Surrogate-model predictions

compound & case & functional & E$_b$ for n-type limit, E$_F$ = E$_c$ (positive = bound) [eV] \\
\hline
silicon & substitutional S impurity paired with Na at an interstitial site (S$_{\mathrm{Si}}$–Na$_{\mathrm{i}}$) & surrogate HSE & 0.78 \\